Learned estimates of DFT results for known or invented materials (not first-principles results).

- melt-quenched amorphous arsenic-tellurium-selenium (15 at.% As, 27 at.% Te and 58 at.% Se): an ML model of a learned potential volumetric mass density 4.71 g/cm3
- Ca3CdS4 (space group P4/mmm), neutral S vacancy, S-rich: ML-r²SCAN+D4 defect formation energy 3.62 eV
- PbClF (001) deposited on AlSb (100): ML-r²SCAN+rVV10 (remark: this method failed a lab check) work of separation 0.47 J/m²
- platinum ditelluride (PtTe2) (space group Cmcm, No. 63), (130) face: ML-RPBE energy of nitrogen adsorption with the revised Perdew–Burke–Ernzerhof (RPBE) functional 2.22 eV
- melt-quenched amorphous germanium-antimony-tellurium-selenium (10 at.% Ge, 3 at.% Sb, 73 at.% Te and 14 at.% Se): ML-DFT-HSE06 (remark: a learned potential made the glass) estimated bandgap energy with band tails omitted 1.29 eV
- Ho5Rh3 (space group P63/mcm): ML-DFT-r2SCAN plasma energy ħω_p 2.38 eV
- NbMnLaSrO6 (space group Pc, No. 7): ML-r²SCAN, with HSE06's ε∞ static εr 31.6
- ZrB12 on AlGaSb2(110): ML-DFT-r2SCAN energy per unit interface area 1.25 J/m²
- RuK2Br2Cl3F (space group C2/c, No. 15): ML-DFT-HSE06 estimated band-gap energy 1.92 eV
- ZnO (10−10)/Pd (001) interface: ML-r²SCAN+rVV10 (remark: this method failed a lab check) work of separation 1.83 J/m²
- PdZr3C2 (space group P6_3/mmc, No. 194), single Pd ↔ Zr site swap, charge: 0: ML-DFT-r2SCAN energy cost of swapping two nearby atoms 3.04 eV
- K4GeO4 (space group P2/m): ML-DFT-r2SCAN static εr 7.4
- LiIn3As2Te2 (space group P-4m2), (113) surface: ML-r²SCAN+rVV10 valence band maximum below the vacuum level 5.32 eV
- CaCo2N2(100) slab (space group P4/mbm, No. 127): ML-DFT-r2SCAN workfunction 3.21 eV
- monolayer SnSe in contact with Nb2CS2: ML-r²SCAN+rVV10 with HSE06 band edges (remark: this method failed a lab check) n-type Schottky barrier height 1.57 eV
- Pt4Lu3 (space group P-3m1, No. 164): ML-r²SCAN+rVV10 bulk modulus 140 GPa
- YMoS3 (space group P-31m): ML-r²SCAN+rVV10 estimated band-gap energy 1.01 eV
- melt-quenched amorphous germanium-antimony-tellurium (34 at.% Ge, 15 at.% Sb and 51 at.% Te): ML-r²SCAN+rVV10 (remark: a learned potential made the glass) formation energy relative to the pure elements 0.06 eV/atom
- a-Al2O3–Ca3Sb interface: ML-DFT-r2SCAN (remark: a learned potential made the glass) ideal work of separation with unrelaxed surfaces 2.61 J/m²
- amorphous Si85Ta15 oxynitride with 38% N: ML-DFT-r2SCAN (remark: a learned potential made the glass) energy of formation (E_form) -2.09 eV/atom
- a-SiO2/a-HfO2 (oxide layer: 75% La + 25% Ca): ML-DFT-r2SCAN (remark: a learned potential made the glass; this method failed a lab check; the HfO2 is largely crystalline) threshold voltage shift ΔVth -0.736 V
- Cu7MoZr6S26(10-11) slab (space group P-3, No. 147): ML-DFT-r2SCAN surface formation energy 0.36 J/m²
- Sr4Al3CoSi2O14 (space group P-421m): ML-r²SCAN+rVV10 shear modulus 54 GPa
- CdAgPd2 (space group Amm2, No. 38): ML-DFT-r2SCAN bulk modulus 130 GPa
- melt-quenched amorphous germanium-silicon-selenium-sulfur (16 at.% Ge, 12 at.% Si, 68 at.% Se and 4 at.% S): ML-r²SCAN+D3 (remark: a learned potential made the glass) energy of formation (E_form) -0.23 eV/atom
- NdHCl2(0001) slab (space group P6_3/mmc, No. 194): ML-r²SCAN+rVV10 surface formation energy 0.12 J/m²
- GaAg3SiO5(10-10) slab (space group P-3m1, No. 164): ML-DFT-r2SCAN valence band maximum below the vacuum level 5.49 eV
- melt-quenched amorphous Si26.4Al6.7Ta2.1O58.3N6.5: ML-DFT-r2SCAN (remark: a learned potential made the glass) energy of formation (E_form) -2.71 eV/atom
- Ca2LiGe2(311) slab (space group C2/m, No. 12): ML-DFT-r2SCAN workfunction 3.29 eV
- a-HfO2–La3Hf interface: ML-DFT-r2SCAN (remark: a learned potential made the glass) ideal work of separation with unrelaxed surfaces 3.17 J/m²
- ZrYAs(001) slab (space group P4/nmm, No. 129): ML-DFT-r2SCAN workfunction 2.47 eV
- film of InF3 (01-12) on NaBr (100): ML-r²SCAN+rVV10 with HSE06 band edges VBO (InF3 relative to NaBr) -3.60 eV